{"compound": "MgAl5Si6", "space_group": "P2/m, #10", "method": "ML-r2SCAN", "interband ε2 at 2 eV": 27.6}
{"compound": "CaIrZn2Al", "space_group": "Imm2, #44", "method": "ML-r2SCAN", "interband ε2 at 2 eV": 13.7}